Estimated by a model fitted to DFT

When a BaZnF4(010)/Ca4P2O(110) junction is calculated with ML-r2SCAN+rVV10, the ideal work of separation (W_sep) is 0.7 J/m².

When a TiSe(10-10)/NiGe(011) junction is calculated with ML-r2SCAN+rVV10, the ideal work of separation (W_sep) is 1.1 J/m².